{"formula": "CuAsTeO6(0001) slab", "sg": "P-31c, no. 163", "xc": "an ML model of the study of adsorption in HSE06+D4 (starting from r2SCAN's structures)", "adsorption energy E_ads of OH calculated using HSE06 with the D4 dispersion correction [eV]": 1.76}